Estimated by a model fitted to DFT

[ML-predicted HSE06] monoclinic HfO2 (space group P21/c), one Ta atom in place of a host Hf atom and As substituting for Hf side by side: binding energy associated with As_Hf(-1) + Ta_Hf(+1) → As_Hf–Ta_Hf(0) = 0.37 eV